Predictions of a model fitted to DFT for possibly hypothetical materials (not simulated directly).

With ML-r2SCAN+rVV10 and r2SCAN, we obtain for SnSeO3 (P21/m) a Fröhlich polaron constant α of conduction electrons of 2.98.